| crystal | space group | system | method | remark | result |
|---|---|---|---|---|---|
| TaAs(101) [I4<sub>1</sub>md]/CoPt(100) [P4/mmm] interface | - | - | ML-r2SCAN+rVV10 | this method failed a lab check | work of separation W<sub>sep</sub> 3.70 J/m² |
| Rb<sub>4</sub>Na<sub>4</sub>H<sub>3</sub>Cl<sub>2</sub>F<sub>3</sub> | P1 | - | ML-r2SCAN+rVV10 | - | effective mass of electrons 0.75 m_0 |
| largely disordered Be<sub>3</sub>Ni on top of a-SiO<sub>2</sub> | - | - | ML-r2SCAN | a learned potential made the glass; this method failed a lab check | effective work function 4.00 eV |
| amorphous Si0.8Sb0.2O2.1 on InGaSb2 | - | - | ML-r2SCAN with hybrid band edges | a learned potential made the glass; this method failed a lab check | CBM of Si<sub>0.8</sub>Sb<sub>0.2</sub>O<sub>2.1</sub> relative to InGaSb<sub>2</sub> 3.03 eV |
| YGe on an AlN(000-1) substrate | - | - | ML-r2SCAN | - | interfacial energy 1.82 J/m² |
| AgSbO3 | Fdd2 | (010) surface, from the bulk band edges | ML-HSE06 | - | VBM depth below vacuum 7.27 eV |
| Fe(110) in contact with zinc blende-structured SiC(110) | - | - | ML-r2SCAN+rVV10 with HSE06 band edges | - | Schottky barrier to the conduction band 0.49 eV |
| C7H9Cl4Hg2NO | P-1 | (011) surface | ML-r2SCAN | - | surface energy 0.08 J/m² |
| Cs<sub>2</sub>Zn<sub>3</sub>HSeBr<sub>6</sub>N | C222 | - | ML-HSEsol | without LO-TO splitting | highest Γ-point phonon frequency 2618 cm^-1 |
| Na<sub>6</sub>Pd<sub>7</sub> | R-3m | - | ML-r2SCAN, quasi-harmonic to first order | - | average linear CTE at room temperature (r2SCAN) 21.2 10⁻⁶/K |
| amorphous Si35Sn7S58 | - | - | ML-r2SCAN with HSE06's shift | a learned potential made the glass; this method failed a lab check | estimated Tauc gap energy E<sub>T</sub> 2.50 eV |
| AlSbO3 | P6322 | - | ML-HSE06 | - | ε(0) 7.7 |
| Mg<sub>5</sub>Pt<sub>4</sub>Cu | P4/mmm | - | ML-r2SCAN | - | formation energy from the elements -0.74 eV atom⁻¹ |
| Ge<sub>2</sub>S<sub>3</sub> | P-31m | - | ML-HSE06 | - | estimated band gap 2.33 eV |
| Zn<sub>0.875</sub>Cd<sub>0.125</sub>Se<sub>0.1875</sub>Te<sub>0.8125</sub>/In<sub>0.4375</sub>Al<sub>0.1875</sub>Ga<sub>0.375</sub>As interface, strained to InAs<sub>0.5</sub>P<sub>0.5</sub> (001) | - | - | ML-HSE06 + spin-orbit coupling | this method failed a lab check | VBM of Zn<sub>0.875</sub>Cd<sub>0.125</sub>Se<sub>0.1875</sub>Te<sub>0.8125</sub> relative to In<sub>0.4375</sub>Al<sub>0.1875</sub>Ga<sub>0.375</sub>As -0.10 eV |
| Sr<sub>2</sub>GeO<sub>4</sub> | Pnma | Al at the Ge position | ML-DD-RSH-CAM | further charges may be stable | (+1/0) defect level above the top of the valence band 2.11 eV |
| C<sub>16</sub>H<sub>10</sub>CdN<sub>6</sub>S<sub>2</sub> | P-1 | antisite C on the Cd sublattice | ML-HSE06 | further charges may be stable | (0/-1) defect level above the top of the valence band 2.83 eV |
| V<sub>2</sub>Ni<sub>9</sub>Pt | P4/mmm | - | ML-r2SCAN | - | estimated band gap 0.00 eV |
| a-Hf<sub>0.33</sub>Al<sub>0.29</sub>Zr<sub>0.27</sub>Sn<sub>0.11</sub>O<sub>1.67</sub>N<sub>0.13</sub> | - | - | ML-r2SCAN+rVV10 | a learned potential made the glass | density 6.58 g/cc |
| Zn<sub>4</sub>MnSe<sub>5</sub> | I-4 | - | ML-r2SCAN+rVV10 | - | effective mass of electrons 0.171 m_0 |
| Ba<sub>2</sub>HfO<sub>4</sub> | I4/mmm | (101)-oriented surface, from the bulk band edges | ML-HSE06 | - | VBM depth below vacuum 4.77 eV |
| TaN(110)/1L-Bi<sub>2</sub>Se<sub>3</sub> | - | - | ML-r2SCAN+rVV10 | - | W<sub>ad</sub> (unrelaxed) 4.51 J/m² |
| CaZrS<sub>3</sub> | Pnma | (100)-oriented surface | ML-r2SCAN | - | surface energy 0.66 J/m² |
| KSrSb | P-62m | - | ML-HSE06 | - | estimated band gap 1.52 eV |
| β-Ga<sub>1.5</sub>In<sub>0.5</sub>O<sub>3</sub>/β-Al<sub>0.25</sub>In<sub>0.5</sub>Ga<sub>1.25</sub>O<sub>3</sub> interface, strained to β-Al<sub>0.25</sub>In<sub>0.25</sub>Ga<sub>1.5</sub>O<sub>3</sub> (−201) | - | - | an ML model of a dielectric-dependent hybrid + spin-orbit coupling | this method failed a lab check | CBM of β-Al<sub>0.25</sub>In<sub>0.5</sub>Ga<sub>1.25</sub>O<sub>3</sub> relative to β-In<sub>0.5</sub>Ga<sub>1.5</sub>O<sub>3</sub> 0.13 eV |
| LuNiSn | Pnma | - | ML-r2SCAN | - | elastic shear modulus 48.1 GPa |
| C<sub>9</sub>H<sub>14</sub>N<sub>2</sub>O<sub>2</sub> | P2<sub>1</sub> | (201)-oriented surface | ML-RPBE | - | E<sub>ads</sub>(C) from RPBE 4.65 eV |
| RbAuPuS3 | Cmcm | Au on Rb's site | ML-HSE06 | further charges may be stable | (0/-1) defect level above the top of the valence band 1.16 eV |
| TbMg(100) [Pm-3m]/NiSb(10-11) [P6<sub>3</sub>/mmc] interface | - | - | ML-r2SCAN+rVV10 | this method failed a lab check | work of separation W<sub>sep</sub> 3.25 J/m² |
| As<sub>2</sub>GaTe<sub>3</sub> | P-3m1 | - | ML-r2SCAN | - | bulk elastic modulus 29.1 GPa |
| Mg2Ge2SbP3 | C2 | - | ML-r2SCAN | - | average lattice thermal conductivity κ<sub>L</sub> at room temperature without isotope scattering (Boltzmann transport equation, r2SCAN) 12.4 W/m-K |
| BiCu<sub>3</sub>O<sub>2</sub>(NO<sub>3</sub>)<sub>2</sub>Cl | Pmmn | - | ML-r2SCAN+rVV10 | - | effective mass of electrons 3.1 m_0 |